| compound | theory | remark | result |
|---|---|---|---|
| β-Ga2O3–β-(Al0.625Ga0.375)2O3 heterointerface, pseudomorphic on β-Al0.25In0.5Ga1.25O3(010) | an ML model of a dielectric-dependent hybrid with spin–orbit coupling | this method failed a lab check | hole barrier from β-Ga2O3 into β-Al1.25Ga0.75O3 0.10 eV |
| β-(Al0.125Ga0.875)2O3–β-Al0.25In0.5Ga1.25O3 heterointerface, pseudomorphic on β-Au2O3(010) | an ML model of a dielectric-dependent hybrid with spin–orbit coupling | this method failed a lab check | hole barrier from β-Al0.25Ga1.75O3 into β-Al0.25In0.5Ga1.25O3 -0.11 eV |